According to an ML model of a learned potential, amorphous As43Si38Te19 has a ρ of 4.18 g/cm^3.